Estimates, from a fitted model

Table. ML-estimated lattice constant c [Angstrom].
GdP2Pt2 [I4/mmm] 9.79
Ca3Mn2SeO9 [I4/m] 8.44
GdAlAs4 [P6/mmm] 7.24
intermetallic Eu2CdZn4Sn3 [P-4m2] 10.42
BaEu2Si2O7 [P-421m] 7.58
Mn3SiSn [I4/mcm] 7.60
CdPrCo2O6 [P4/mmm] 8.99
Zn3Mg0.3Fe0.7O4 (zinc magnesium iron oxide) [P63mc] 8.32
MgSiSb2 [I-42d] 11.60
B0.1Cr0.9H2O2 [P-3m1] 4.731
YMnCrO4 [R-3m] 15.65
Ta0.38Cr0.62B2 (tantalum chromium boride) [P6/mmm] 3.662
BaNaHf2F11 [I41/a] 15.39
Cr2AlN0.95Ga0.05 [P63/mmc] 13.93
KS2O6 [R-3] 11.49
YBRu2Pt2 [P6/mmm] 4.166
Li9CrMo6O24 (lithium chromium molybdenum oxide) [R-3c] 13.00
Pr2Pt17 [R-3m] 9.05
SrNaSF [P4/nmm] 11.10
KLiO (potassium lithium oxide) [P4/nmm] 6.78
Sr2Tm2CN2 [P-3m1] 13.61
Hf3Cu3C5 (hafnium copper carbide) [P63/mmc] 11.66
Nb1.08V0.92CSe [P63/mmc] 13.03
Cs3Na2GaMo4S16 [I-42d] 12.21
Sn0.58Al0.42O2 (tin aluminum oxide) [P42/mnm] 6.81
Ti3Al0.07Ga0.93C2 (titanium aluminum gallium carbide) [P63/mmc] 21.33
ScPC2 [R-3m] 18.03
Cs0.2Li0.8C8 (cesium lithium carbide) [P6222] 7.38
Ni5NaAs (nickel sodium arsenide) [P4/mmm] 6.58
As4Co9S15 [R3m] 10.36
Zr0.2P0.8SiS [P4/nmm] 9.58
Si0.98V0.02Te [R3m] 12.93